Within ML-r2SCAN+rVV10 with HSE06 band edges, a body-centered cubic Li (100) contact on cubic ZnAl2O4 (110) (remark: this method failed a lab check) is found to have an n-type SBH of 1.59 eV.

tetragonal Mg2NbN3 [#136] was studied in ML-r²SCAN (remark: without LO-TO splitting), where its highest-frequency Γ mode without LO–TO splitting equals 883 cm^-1.

Within ML-r2SCAN+U, rhombohedral Ra7CaMnTi7O24 [#160] is found to have an estimated band gap E_g of 2.36 eV.

Within ML-PBEsol, Ba22SbPd3N4 [P-31m] is found to have an estimated band gap E_g of 0.00 eV.

the trigonal Sm2O2Se (01-11)/hexagonal BN (0001) interface was studied in ML-r2SCAN+rVV10 with HSE06 band edges (remark: 4f levels left out), where its valence band step from BN to Sm2O2Se equals 1.57 eV.

HfIr3 on GaSb(001) was studied in ML-r²SCAN, where its specific interfacial energy equals 0.87 J m-2.

amorphous C76Zr11N13 at 3.260 g/cm³ was studied in ML-r2SCAN+rVV10 (remark: a learned potential made the glass), where its formation energy per atom (E_form) equals 0.33 eV per atom.

Within ML-HSE06 with spin–orbit coupling, In0.9375Ga0.0625As0.75P0.25/In0.1875Al0.8125As0.5Sb0.5 on AlAs0.375Sb0.625(001) (remark: this method failed a lab check) is found to have a conduction band step from In0.9375Ga0.0625As0.75P0.25 to In0.1875Al0.8125As0.5Sb0.5 of 1.11 eV.

2L-CrP2Se7 was studied in ML-r2SCAN+rVV10 (remark: this method failed a lab check), where its reversible work of separation per unit interface area equals 0.255 J m-2.

Within ML-r²SCAN, F in Al at 900 K is found to have a grain-boundary segregation free energy ΔG_seg of -0.72 eV.

Within ML-HSE06 with spin–orbit coupling, the Zn0.1875Mg0.8125S0.1875Se0.8125/Zn0.5625Cd0.3125Mg0.125Se heterojunction on a (001) InP substrate (remark: this method failed a lab check) is found to have a valence band step from Zn0.5625Cd0.3125Mg0.125Se to Zn0.1875Mg0.8125S0.1875Se0.8125 of -0.66 eV.

Within ML-r2SCAN+rVV10, a film of cubic Ca (110) on hexagonal AlN (0001)A (remark: this method failed a lab check) is found to have a work of separation (WoS) of 2.45 J m-2.

Within ML-r2SCAN+rVV10, cubic Cs2SiCl6 [#225] is found to have a m_h* of 2.83 m0.

Within ML-r2SCAN and PBEsol, tetragonal Mg3Se2S [#119] is found to have a total (electronic + ionic) dielectric constant of 6.8.

Mo2C on BP(001) was studied in ML-r2SCAN with HSE06 band edges (remark: this method failed a lab check), where its n-type SBH equals 1.17 eV.

cubic CoW [#221] was studied in ML-r²SCAN, where its electron-phonon resistivity at 300 K equals 15.9 μΩ·cm.

monoclinic K2AlInTe2S2 [#5] was studied in ML-r²SCAN, where its total (electronic + ionic) dielectric constant equals 9.2.

A (123)-oriented surface of orthorhombic Cs2Ca3Te4 [#72] was studied in ML-r2SCAN+rVV10, where its surface formation energy equals 0.36 J m-2.

Within ML-r²SCAN, trigonal Pt2ThO6 [#162] is found to have a total (electronic + ionic) dielectric constant of 15.2.

glassy Se-S-Sc (30 at.% S and 13 at.% Sc, balance Se) was studied in ML-r2SCAN+D3 (remark: a learned potential made the glass), where its formation energy per atom (ΔE_f) equals -0.26 eV per atom.

Within ML-r2SCAN+rVV10 with HSE06 band edges, interstitial H in K2AuP [Cmcm] (in the growth that favours it most) (remark: further charges may be stable) is found to have a formation energy with the Fermi level at midgap of 1.13 eV.

monoclinic Mg3HfTa4O15 [#7] was studied in ML-r²SCAN, where its conduction-band effective mass equals 1.74 m0.

Within ML-r²SCAN, TiAl3Zn10Rh13 [I4mm] is found to have an ω_p of 4.62 eV.

Within an ML model of a dielectric-dependent hybrid with spin–orbit coupling, the LaScxY1−xO3 (x = 0.75)/BaSnO3 heterojunction on a (001) LaSc0.5In0.5O3 substrate (remark: this method failed a lab check) is found to have a valence band step from BaSnO3 to LaSc0.75Y0.25O3 of 0.52 eV.